Predictions of a model fitted to DFT for known or invented materials (not calculations):

ML-r²SCAN run on Ti4Ge4BiSb3 [P4/nmm] finished: G = 68 GPa
ML-r²SCAN run on Ag4CuTe3Se8 [P-1] finished: G = 11.7 GPa
ML-r2SCAN+U run on Ba2MgV2Si4O14 [P2_1/c] finished: G = 50 GPa
ML-r²SCAN run on Sr3CaCu2As4 [R3m] finished: G = 29.8 GPa
ML-r2SCAN+rVV10 run on BaBi5 [Immm] finished: G = 10.9 GPa
ML-r²SCAN run on CaMg2Sc2O6 [Cmcm] finished: G = 94 GPa
ML-r2SCAN+U run on Mn2TiO6 [C2/m] finished: G = 87 GPa
ML-r²SCAN run on Mn3Pt [Immm] finished: G = 68 GPa
ML-r²SCAN run on NaAlW2O8 [C2/c] finished: G = 26.8 GPa
ML-r²SCAN run on ScHfRu [Amm2] finished: G = 66 GPa
ML-r²SCAN run on Ti4C2S [Cmcm] finished: G = 117 GPa
ML-r2SCAN+U+rVV10 run on NdCuAg2Mo4O12 [P2_1] finished: G = 71 GPa
ML-r2SCAN+rVV10 run on BaZnP14 [Pnma] finished: G = 23.3 GPa
ML-r2SCAN+rVV10 run on CoSi2Bi [Cmmm] finished: G = 31.9 GPa
ML-r2SCAN+rVV10 run on Pb2OsO5(OH) [Cm] finished: G = 33.4 GPa
ML-r²SCAN run on U2Nb3 [Cmce] finished: G = 40.1 GPa